# Machine-learning estimates (not simulated directly)

[ML-r2SCAN+rVV10] SnTiO3 (R-3): electron effective mass m_n* (density of states) = 5.8 m_e
[ML-r2SCAN with HSE06 band edges] SnZn2GeP4 (I-4), tin-site antimony (remark: further charges may be stable): donor level (0/1+) below E_c = 0.45 eV
[ML-r²SCAN] Pd3La2Si (R-3m): Debye temperature θ_D = 223 K
[ML-r2SCAN shifted to the HSE06 gap] TlAg(SiO3)2 (R-3): ideal PCE at 0.5 μm absorber thickness (direct transitions only) = 6.7 %
[ML-r²SCAN] Rh4TiY2Ge3 (P-4m2): DOS at E_F = 0.523 per eV per atom
[ML-r²SCAN] Ba4Zn3Ga5 (R3c): dip position in the reflection spectrum = 487 nm
[ML-r²SCAN] L21 InPd2Gd: imaginary dielectric function ε_2 (interband only) at 0.5 eV = 81
[ML-r²SCAN] Al4MnSc (I4/mmm): DOS at E_F = 0.389 per eV per atom
[ML-r²SCAN] Co4Ti3 (R-3): zero-point energy (ZPE) = 38.1 meV atom⁻¹
[ML-r²SCAN] Ga6Ir6Sc (P4212): worst-axis ρ_0λ = 31.4 ×10⁻¹⁶ Ω m²
[ML-r²SCAN] BeSrSi3PH5 (C2/c): electron effective mass along [001] = 0.54 m_e
[ML-r²SCAN] AlAg3Mn2 (Cmmm): DFT+SOC formation energy = -0.02 eV/atom